Calculated results with some random noise added

| formula | symmetry | case | method | remark | result |
|---|---|---|---|---|---|
| HfZrO4 | Pc | N on O's site next to W on Hf's site, an ordered alloy | approximate HSE06 | a level of N_O–W_Hf may be missing | (3+/+) charge transition level above the VBM 1.08 eV |
| ferroelectric orthorhombic HfO2 | - | complex of a Mg-for-Hf substitution and a Ti-for-Hf substitution (Mg_Hf–Ti_Hf) | approximate HSE06 | Mg_Hf–Ti_Hf(-4) may not be converged | (3-/4-) charge transition level above the VBM 5.52 eV |
| Si2N2O | Cmc21 | F on O's site next to interstitial H | approximate HSE06 | the host may rearrange around F_O–H_i(0) | (2+/0) charge transition level above the VBM 2.01 eV |
| cubic GaAs | - | complex of an In-for-Ga substitution and an As vacancy defect (In_Ga–Vac_As) | approximate HSE06 | - | (-/2-) charge transition level above the VBM 1.5 eV |